A fitted model's guesses for possibly hypothetical materials (not simulated directly).

Task: estimate the ML-r2SCAN with HSE06 band edges result for TaSi2 on β-Ga2O3(-201) (remark: this method failed a lab check).
Answer: Ec − EF at the interface -0.01 eV

Task: estimate the ML-r2SCAN with HSE06 band edges result for LaOs2 on AlGaN2(000-1) (remark: this method failed a lab check).
Answer: Ec − EF at the interface 2.44 eV

Q: What does ML-r2SCAN with HSE06 band edges give for AuPb2 on BeTe(110) (remark: this method failed a lab check)?
A: The Ec − EF at the interface is 1.80 eV.

Q: What does ML-r2SCAN with HSE06 band edges give for YGa2 on AlN(10-10) (remark: this method failed a lab check)?
A: The Ec − EF at the interface is 2.42 eV.

Task: estimate the ML-r2SCAN with HSE06 band edges result for HfRh3 on GaN(10-10) (remark: this method failed a lab check).
Answer: Ec − EF at the interface 1.16 eV

Q: What does ML-r2SCAN with HSE06 band edges give for Ti2N on 3C-SiC(100) (remark: this method failed a lab check)?
A: The Ec − EF at the interface is 0.37 eV.

Task: estimate the ML-r2SCAN with HSE06 band edges result for HfSi2 on α-Ga2O3(11-20) (remark: this method failed a lab check).
Answer: Ec − EF at the interface 0.20 eV

Q: What does ML-r2SCAN with HSE06 band edges give for Ti2In5 on AlN(000-1) (remark: this method failed a lab check)?
A: The Ec − EF at the interface is 2.26 eV.

Task: estimate the ML-r2SCAN with HSE06 band edges result for PdBi2 on O-terminated diamond(100) (remark: this method failed a lab check).
Answer: Ec − EF at the interface 2.93 eV

Task: estimate the ML-r2SCAN with HSE06 band edges result for PdBi2 on 4H-SiC(000-1) (remark: this method failed a lab check).
Answer: Ec − EF at the interface 1.27 eV

Q: What does ML-r2SCAN with HSE06 band edges give for YRh on AlN(000-1) (remark: this method failed a lab check)?
A: The Ec − EF at the interface is 2.66 eV.

Task: estimate the ML-r2SCAN with HSE06 band edges result for YTe on AlP(001) (remark: this method failed a lab check).
Answer: Ec − EF at the interface 0.49 eV

Q: What does ML-r2SCAN with HSE06 band edges give for TiPt3 on ZnO(10-10) (remark: this method failed a lab check)?
A: The Ec − EF at the interface is -0.08 eV.

Q: What does ML-r2SCAN with HSE06 band edges give for Hf2Ga3 on InAlAs2(001) (remark: this method failed a lab check)?
A: The Ec − EF at the interface is 0.53 eV.

Task: estimate the ML-r2SCAN with HSE06 band edges result for Er5Ga3 on β-Ga2O3(001) (remark: this method failed a lab check; 4f levels left out).
Answer: Ec − EF at the interface -0.16 eV

Task: estimate the ML-r2SCAN with HSE06 band edges result for TaC on AlN(0001) (remark: this method failed a lab check).
Answer: Ec − EF at the interface 1.99 eV

Q: What does ML-r2SCAN with HSE06 band edges give for VB2 on Ge(111) (remark: this method failed a lab check)?
A: The Ec − EF at the interface is 0.67 eV.

Q: What does ML-r2SCAN with HSE06 band edges give for TaAl3 on SiGe(110) (remark: this method failed a lab check)?
A: The Ec − EF at the interface is 0.61 eV.

Task: estimate the ML-r2SCAN with HSE06 band edges result for ZrNi2Ga on Si(100) (remark: this method failed a lab check).
Answer: Ec − EF at the interface 0.35 eV

Q: What does ML-r2SCAN with HSE06 band edges give for MoB on H-terminated diamond(100) (remark: this method failed a lab check)?
A: The Ec − EF at the interface is 4.91 eV.

Q: What does ML-r2SCAN with HSE06 band edges give for Zr2Si on CdS(000-1) (remark: this method failed a lab check)?
A: The Ec − EF at the interface is 0.31 eV.

Task: estimate the ML-r2SCAN with HSE06 band edges result for YSb on AlN(000-1) (remark: this method failed a lab check).
Answer: Ec − EF at the interface 2.40 eV

Task: estimate the ML-r2SCAN with HSE06 band edges result for Nb3Os on AlGaN2(0001) (remark: this method failed a lab check).
Answer: Ec − EF at the interface 1.23 eV

Q: What does ML-r2SCAN with HSE06 band edges give for Lu3Si5 on β-Ga2O3(010) (remark: this method failed a lab check)?
A: The Ec − EF at the interface is -0.01 eV.